Machine-learning estimates, not calculations

When Y2C(10-14) grown on PdCoO2(0001) is calculated with ML-r2SCAN+rVV10, the work of separation per unit area is 4.78 J m⁻².